Estimated by a model fitted to DFT

copper (100)/tantalum diboride (0001) interface by ML-r2SCAN+rVV10 → work of separation per unit area 4.1 J/m²
palladium ditelluride (0001)/barium hexafluorogermanate (11-20) interface by ML-r2SCAN+rVV10 (remark: this method failed a lab check: work of separation) → work of separation per unit area 0.2 J/m²
Pd3B (010)/Hf3Ge2 (110) interface by ML-r2SCAN+rVV10 → work of separation per unit area 4.1 J/m²
NdCd (111)/YGa2 (0001) interface by ML-r2SCAN+rVV10 → work of separation per unit area 2.2 J/m²
rubidium trisulfide (010)/tetragonal zirconia (100) interface by ML-r2SCAN+rVV10 → work of separation per unit area 0.7 J/m²
I4/mcm W2B(101) on P4/mmm CoPt(001) by ML-r2SCAN+rVV10 → work of separation per unit area 5.4 J/m²
PaIr3 (110)/magnesium diboride (10-10) interface by ML-r2SCAN+rVV10 → work of separation per unit area 4.7 J/m²
barium zincate (01-12)/lithium sulfide (110) interface by ML-r2SCAN+rVV10 → work of separation per unit area 1 J/m²
P42/mnm Ti2N(110) on Pm-3m NbIr3(110) by ML-r2SCAN+rVV10 → work of separation per unit area 5.7 J/m²
holmium arsenide (100)/PtSn (10-10) interface by ML-r2SCAN+rVV10 → work of separation per unit area 1.3 J/m²
Nb3Al2C (100)/Bi4Se3 (0001) interface by ML-r2SCAN+rVV10 → work of separation per unit area 1.8 J/m²
Im-3m Nb(110) on P63/mmc Ru(10-11) by ML-r2SCAN+rVV10 → work of separation per unit area 5.7 J/m²